Machine-learning estimates, not calculations

With surrogate HSE06, we obtain for the 1NN complex of Ag substituting for Hf with Cu on the Hf sublattice in monoclinic HfO2 (remark: shallow levels aren't counted) a position of the -2/-3 level above the VBM of 1.96 eV.

With surrogate HSE06, we obtain for a nearest-neighbor pair of interstitial K and a S atom occupying an O site in quartz-type GeO2 a binding energy, neutral complex from neutral partners of 0.33 eV.

With ML-estimated HSE06, we obtain for vanadium migration by the interstitial mechanism in Cu2O (Pn-3m) (cuprite, charge +2) a migration barrier of 0.83 eV.

With ML-estimated HSE06, we obtain for N on O's site next to Zn on Si's site in Si2N2O (Cmc21) (remark: shallow levels aren't counted) a -2/-3 ionization level above the VBM of 4.05 eV.

Calculations on a nearest-neighbor pair of Sn on the C site and a Cl_C substitution in 4H-SiC with ML-estimated HSE06 (remark: shallow levels aren't counted) yield a ε(+2/+1) above the valence band maximum of 2.11 eV.

Calculations on Be on Ti's site next to Ca on Ti's site in anatase (TiO2) with estimated HSE06 yield a defect-pair binding energy for Be_Ti(-2) + Ca_Ti(0) → Be_Ti–Ca_Ti(-2) of 1.1 eV.

Calculations on an extra, interstitial Be atom next to a F_i interstitial in silicon with ML-HSE06 (remark: shallow levels aren't counted) yield a +1/-1 ionization level above the VBM of 1.04 eV.

Calculations on C on F's site next to a vacancy of Ca in fluorite CaF2 with estimated HSE06 yield an association energy for C_F(+5) + v_Ca(-2) → C_F–v_Ca(+3) of 4.7 eV.